Machine-learning estimates, not calculations

We ran surrogate r²SCAN+rVV10 on CoAl (100) with a LaRh (001) overlayer and found that its work of separation is 3.76 J m-2.
We ran surrogate r²SCAN+rVV10 on Ga₂Se₃ (010) with a CdZnTe₂ (100) [zincblende (110)] overlayer and found that its work of separation is 0.31 J m-2.
We ran surrogate r²SCAN+rVV10 on W(110) on Ni2B(112) (CuAl2 structure) (remark: this method has passed no lab check, and failed one on pairs that react) and found that its work of separation is 5.1 J m-2.
We ran surrogate r²SCAN+rVV10 on LaNbO₄ (010) with a CuBSe₂ (101) overlayer and found that its work of separation is 0.66 J m-2.
We ran surrogate r²SCAN+rVV10 on Nb₆C₅ (110) with a Co₂B (110) overlayer and found that its work of separation is 4.36 J m-2.
We ran surrogate r²SCAN+rVV10 on P6/mmm TiB2(0001) on P3121 IrGe4(0001) and found that its work of separation is 4.53 J m-2.
When In(101) on TaN-ended TaN(0001) (ε-TaN structure) is calculated with surrogate r²SCAN+rVV10 (remark: this method has passed no lab check, and failed one on pairs that react), the work of separation is 1.25 J m-2.
When InSb (111)A with a ZrB₂ (0001) overlayer is calculated with surrogate r²SCAN+rVV10 (remark: this method failed a lab check: work of separation), the work of separation is 2.7 J m-2.
We ran surrogate r²SCAN+rVV10 on Pb₂ZrTiO₆ (110) [perovskite (100)] with a TiSi₂ (001) [Fddd] overlayer (remark: this method failed a lab check: work of separation) and found that its work of separation is 1.61 J m-2.
We ran surrogate r²SCAN+rVV10 on Li (110) with a NiSb (101̄1) overlayer and found that its work of separation is 1.98 J m-2.
When MnAl (001) with a PdCoO₂ (0001) overlayer is calculated with surrogate r²SCAN+rVV10, the work of separation is 5.14 J m-2.
When P4/nmm ThOS(001) on P4/nmm LiOH(001) is calculated with surrogate r²SCAN+rVV10, the work of separation is 0.22 J m-2.